Task: estimate the ML-HSE06 + SOC result for the InxGa1−xAs (x = 0.375)–InAs1−xPx (x = 0.6875) heterointerface (substrate: InP(110)) (remark: this method failed a lab check).
Answer: electron barrier from the first layer into the second 0.23 eV

Q: What does ML-r2SCAN meta-GGA give for MgTa2O6 (space group #136)?
A: The mean linear thermal expansion at 300 K is 6.2 ppm/K.

Q: What does ML-r2SCAN meta-GGA give for CaZnGa3 (space group I-4m2)?
A: The predicted band gap is 0.00 eV.

Task: estimate the ML-r2SCAN meta-GGA result for a (02-21)-oriented surface of Cu3Pd (space group #166).
Answer: surface energy 1.66 J/m2

Q: What does ML-HSE06 hybrid DFT give for CdGa4Cu2PbO7 (space group Cmme)?
A: The energy of formation is -1.33 eV/atom.

Q: What does ML-r²SCAN+rVV10 with HSE06 band edges give for the ThO2(111) (fluorite type)/Au(001) interface?
A: The electron barrier is 3.19 eV.

Task: estimate the ML-r²SCAN+rVV10 result for amorphous boron titanium oxide (Ti/(B+Ti) = 0.28) (remark: a learned potential made the glass).
Answer: formation energy -2.73 eV/atom

Q: What does ML-r²SCAN+U give for Cu2AuF6 (space group #15) (remark: without LO-TO splitting)?
A: The top optical phonon is 541 cm-1.